Machine-learning estimates, not calculations

1. m-hafnium oxide, lanthanum at the hafnium position neighboring vanadium in an interstitial position: ML-estimated HSE06 hybrid DFT (remark: shallow levels aren't counted) (2+/+) double donor level above the valence band 2.64 eV
2. rhombohedral lanthanum aluminate, copper at the lanthanum position neighboring fluorine in an interstitial position: ML-HSE06 hybrid DFT (remark: shallow levels aren't counted) (2-/3-) triple acceptor level above the valence band 2.15 eV
3. β-silicon nitride, tin at the silicon position neighboring a missing nitrogen atom: surrogate HSE06 hybrid DFT (remark: shallow levels aren't counted) (-/3-) transition level above the valence band 4.58 eV
4. wurtzite gallium nitride, hafnium at the gallium position neighboring lithium at the gallium position: surrogate HSE06 hybrid DFT (remark: shallow levels aren't counted) (0/-) acceptor level above the valence band 0.73 eV
5. baddeleyite (zirconia), beryllium at the zirconium position neighboring tungsten at the zirconium position: estimated HSE06 hybrid DFT (remark: shallow levels aren't counted) (0/-) acceptor level above the valence band 3.47 eV
6. corundum (alumina), arsenic at the oxygen position neighboring tungsten at the aluminum position: surrogate HSE06 hybrid DFT (remark: shallow levels aren't counted) (3+/2+) triple donor level above the valence band 1.52 eV
7. rutile (titanium dioxide), scandium at the titanium position neighboring tantalum at the titanium position: estimated HSE06 hybrid DFT (remark: shallow levels aren't counted) (2+/+) double donor level above the valence band 0.27 eV